Crystal & Space group & System & Method & Result \\
\hline
Cu4Mn3Pt & I4/mmm, No. 139 & - & ML-r2SCAN & ρ × λ (worst axis) 21.3 ×10⁻¹⁶ Ω m² \\
AsLuO3 & Pnma, No. 62 & - & ML-r2SCAN+U & phonon free energy Fph(298 K) 28 meV per atom \\
(331)-oriented double perovskite Ba2O6SbSc surface & - & - & ML-r2SCAN & estimated Eg,surf 2.80 eV \\
As2Bi4S4Se3Te2 & P1, No. 1 & - & ML-r2SCAN+rVV10 and r2SCAN & polaron-renormalized hole effective mass 0.64 mₑ \\
Sc3CaRh4 & R-3m & - & ML-r2SCAN & A^U 0.053 \\
Al12GdHgRh2 & Pmmm, No. 47 & - & ML-r2SCAN & interband ε2 at 0.5 eV 64 \\
La2Sr4Ca3 & Fmmm & - & ML-r2SCAN & ρ × λ (worst axis) 62 ×10⁻¹⁶ Ω m² \\
Cs2Se4SnU & P2/m, No. 10 & - & ML-r2SCAN+rVV10 & E(VB) − E(VB−1) in the spin channel of the valence-band maximum 0.370 eV \\
LuO2Rb & R-3m, No. 166 & - & ML-r2SCAN & crystal density 7.48 g/cm^3 \\
CdCaMgP2 & Cmc21 & at 300 K & ML-r2SCAN+rVV10 & Cv-weighted anharmonic phonon linewidth as % of frequency 1.84 \\
Mg5Sn6Y & C2/m, No. 12 & - & ML-r2SCAN & R(450 nm) 66.9 % \\
LaMg2Pb2Pd2 & R-3m, No. 166 & - & ML-r2SCAN & resistivity–mean free path product (ρλ) 17.8 ×10⁻¹⁶ Ω m² \\